Estimates from a network trained on simulations (not simulated directly).

At the ML-r2SCAN+rVV10 level, the Be5Sn2Te4 (110) surface (I4_1/amd, tetragonal) shows a surface energy of 0.60 J/m².

According to ML-r2SCAN+rVV10, Bi4CaS7 (P-3m1, trigonal) has a bulk modulus K of 37.4 GPa.